# Surrogate-model predictions for possibly hypothetical materials

When an amorphous NbTaO5 gate dielectric on 3C-SiC is calculated with ML-r²SCAN with hybrid band edges (remark: a learned potential made the glass; this method failed a lab check), the conduction-edge offset (insulator minus the semiconductor) is 0.9 eV. When a Si_Ga center in ordered In0.5Ga0.5N [#122] is calculated with ML-HSE06 (remark: further charges may be stable), the trap level Et − Ev (0/+) is 1.5 eV. We ran ML-r²SCAN on Sm2CuO4 [I4/mmm] and found that its electron effective mass m* is 0.8 m_e. We ran ML-r²SCAN+U on NbP2O6 [#18] and found that its enthalpy of formation is -2.4 eV atom⁻¹. We ran ML-r²SCAN+rVV10 on Hf2ZrN2 [#1] and found that its bulk modulus B is 216 GPa. When CoSi6NiSnIr3 [P4/mmm] is calculated with ML-r²SCAN, the plasma frequency is 4.4 eV. We ran ML-r²SCAN on Cu3Ta7O19 [#176] and found that its enthalpy of formation is -2.7 eV atom⁻¹. We ran ML-HSE06 on BaSrCaMoO6 [#216] and found that its optical permittivity ε_opt is 4.1. We ran ML-r²SCAN+rVV10 on amorphous Nb18.5Ge7.6Zr4.2O69.7 (remark: a learned potential made the glass) and found that its formation energy per atom is -2.7 eV atom⁻¹. When TlNpTe2F [#11] is calculated with ML-r²SCAN+rVV10, the enthalpy of formation is -1.6 eV atom⁻¹. When Ni(HSeO3)2·2H2O [#14] is calculated with ML-r²SCAN+rVV10 (remark: without LO-TO splitting), the highest Γ-point phonon frequency is 3514 cm^-1. We ran ML-r²SCAN on MoTcGaH2 [#63] and found that its enthalpy of formation is -0.1 eV atom⁻¹.